Estimates for ideal, clean interfaces

1. film of BaAg2(011) (Imma) on Ti3Ge(101) (I-4): estimated r2SCAN+rVV10 separation work 1.67 J/m2
2. film of MoGe2(001) (Pnma) on TiB2(0001) (P6/mmm): estimated r2SCAN+rVV10 separation work 4.68 J/m2
3. film of CaMg2Bi2(0001) (P-3m1) on GeSb2Te4(0001) (R-3m): estimated r2SCAN+rVV10 separation work 0.4 J/m2
4. film of PdTe(10-11) (P63/mmc) on TiRe(110) (Pm-3m): estimated r2SCAN+rVV10 separation work 3.07 J/m2
5. film of HfMo2(111) (Fd-3m) on VH2(111) (Fm-3m): estimated r2SCAN+rVV10 separation work 4.38 J/m2
6. film of ZrB12(100) (Fm-3m) on LaRh2(100) (Fd-3m): estimated r2SCAN+rVV10 separation work 3.8 J/m2
7. film of Ni(100) (Fm-3m) on Nb3Se4(10-10) (P63/m): estimated r2SCAN+rVV10 separation work 2.13 J/m2
8. film of YIr2(110) (Fd-3m) on Ti2AlC(0001) (P63/mmc): estimated r2SCAN+rVV10 separation work 4.86 J/m2